Estimates, from a fitted model

Columns: ML-estimated formation energy [eV/atom]; ML-estimated bulk modulus B [GPa]; ML-estimated volume per atom [Å³]; ML-estimated Debye temperature [K]
Fe2SiO5 = -2.21, 160, 10.78, 602
Ca₁.₅₁Sm₀.₄₉FeO₄ (I4/mmm, tetragonal) = -2.78, 140, 12.46, 473
CeLiO₂ = -3.21, 100, 13.12, 423
Er₃Sb₃AsP = -1.01, 69, 24.2, 228
Ni₂SeO₄ = -1.16, 120, 11.36, 461
LiP3SnO9 (P-1) = -2.29, 38, 13.21, 373
CeN₂ = -1.33, 170, 12.97, 445
NiSb₂S₄ = -0.37, 34, 21.6, 219